{"compound": "Ba12In3BiP2S2", "space_group": "P3m1", "method": "ML-r²SCAN+rVV10", "density [g/cm³]": 4.74}